Values estimated by a neural network for possibly hypothetical materials:

ScCu2Ga–diamond(111) interface
functional: ML-r2SCAN with HSE06 band edges
remark: this method failed a lab check
Schottky barrier height for electrons: 4.09 eV

Au3Cu–AlGaN2(000-1) interface
functional: ML-r2SCAN with HSE06 band edges
remark: this method failed a lab check
Schottky barrier height for electrons: 3.17 eV